Estimates for ideal, clean interfaces

P-62m Pd2Ge(10-10) deposited on F-43m SiC(110) by ML-r2SCAN+rVV10 (remark: this method failed a lab check: work of separation) => work of separation 2.7 J/m²
P6/mmm CoSn(10-10) on P-3m1 PtS2(0001) by ML-r2SCAN+rVV10 (remark: this method failed a lab check: work of separation) => work of separation 1.3 J/m²
P6_3/mcm Zr5Si3(0001) deposited on P6_3/mmc Ru(0001) by ML-r2SCAN+rVV10 => work of separation 4.5 J/m²
Pm-3m TiRe(100) deposited on P4_132 Mo3Al2C(100) by ML-r2SCAN+rVV10 => work of separation 6.5 J/m²
Pm-3m HoHg(110) deposited on Cmcm Fe3Al2Si4(001) by ML-r2SCAN+rVV10 => work of separation 2.7 J/m²
I4/mmm WSi2(001) deposited on I-4 ZnIn2Se4(100) by ML-r2SCAN+rVV10 (remark: this method failed a lab check: work of separation) => work of separation 0.9 J/m²
Cmcm Zr3AlN(010) deposited on P-3m1 Sc2C(0001) by ML-r2SCAN+rVV10 => work of separation 2.8 J/m²
R-3m Bi4Se3(0001) deposited on I4/mmm Pt2Si(101) by ML-r2SCAN+rVV10 => work of separation 1.1 J/m²
P6_3/mmc Pt2B(0001) deposited on I4_1/amd Sn(101) by ML-r2SCAN+rVV10 => work of separation 2.7 J/m²
R-3m HgIn(11-20) deposited on Fd-3m MgCu2(111) by ML-r2SCAN+rVV10 => work of separation 2 J/m²
I4/mmm MoSi2(101) deposited on I4/mcm Co2B(211) by ML-r2SCAN+rVV10 => work of separation 4.2 J/m²
R-3m LiPb(10-11) deposited on Pnma Ca2Si(001) by ML-r2SCAN+rVV10 (remark: this method failed a lab check: work of separation) => work of separation 1.1 J/m²